amorphous In0.44Sn0.29Zn0.27Ox by ML-r²SCAN (remark: a learned potential made the glass) => static dielectric constant 15.4
amorphous In0.6Mg0.4O1.3 by ML-r²SCAN (remark: a learned potential made the glass) => static dielectric constant 13.9
amorphous Se0.98Te0.02 by ML-r²SCAN (remark: a learned potential made the glass) => static dielectric constant 8.5
amorphous Hf0.42Ta0.3Y0.28O2.01 by ML-r²SCAN (remark: a learned potential made the glass) => static dielectric constant 19.4
amorphous N83Al17 oxide by ML-r²SCAN (remark: a learned potential made the glass) => static dielectric constant 6.39
amorphous silicon barium oxynitride (Ba/(Si+Ba) = 0.38, N/(N+O) = 0.56) by ML-r²SCAN (remark: a learned potential made the glass) => static dielectric constant 11.8
amorphous Al0.65Zr0.35O1.68 by ML-r²SCAN (remark: a learned potential made the glass) => static dielectric constant 13.8
amorphous B0.54Mg0.26Si0.11Y0.09O1.42 by ML-r²SCAN (remark: a learned potential made the glass) => static dielectric constant 6.74